Calculated results with some random noise added

[approximate r2SCAN] hcp Ti, In_Ti–V_Ti pair: energy barrier for diffusion (excluding formation) (within the (0 0 1) plane) = 0.71 eV
[approximate HSE06] AlN in P63mc, -1 state of interstitial Sb atoms, wurtzite (remark: r2SCAN's barrier changed by +0.52 eV from the smaller supercell to the larger, so it may not be converged in the cell's size): kinetic barrier to long-range diffusion (within the (0 0 1) plane) = 2.22 eV
[approximate HSE06] anatase TiO2, Hf(i), q = +4: diffusion barrier (in all three dimensions) = 2.24 eV
[approximate r2SCAN] Cu, F interstitial, fcc: activation energy for migration (in all three dimensions) = 0.28 eV
[approximate r2SCAN] GeO2, interstitial Pd atom with charge +2, rutile: activation energy for migration (along [0 0 1]) = 0.63 eV
[approximate r2SCAN] polar orthorhombic HfO2, diffusing Al interstitials, q = +3 (remark: 1 of the search's elastic bands or relaxations gave no result, which could hide a lower path): migration enthalpy (along [0 0 1]) = 2.27 eV
[approximate r2SCAN] BeO in P63mc, interstitial K atoms, q = +1, wurtzite: energy barrier for diffusion (excluding formation) (within the (0 0 1) plane) = 1.36 eV
[approximate r2SCAN] ZrO2, Ga interstitial in the +1 charge state, monoclinic: migration barrier (along [1 0 1]) = 3.15 eV
[approximate r2SCAN] hexagonal La2O3, N interstitial [-3]: migration barrier (within the (0 0 1) plane) = 0.75 eV
[approximate r2SCAN] WC-type TaN, H interstitial: migration enthalpy (along [0 0 1]) = 2.13 eV
[approximate r2SCAN] GaP, Ru atom at an interstitial site [0], zinc-blende, unpaired electrons: 2: long-range migration barrier (in all three dimensions) = 1.03 eV
[approximate HSE06] Al2O3 in R-3c, migration of interstitial Cr, corundum, charge +3, unpaired electrons: 3 (remark: 1 of the search's elastic bands or relaxations gave no result, which could hide a lower path): migration energy (along [0 0 1]) = 3.27 eV